amorphous B52Ni27Zr21 oxide
functional: ML-r2SCAN+rVV10
remark: a learned potential made the glass
formation energy: -2.63 eV/atom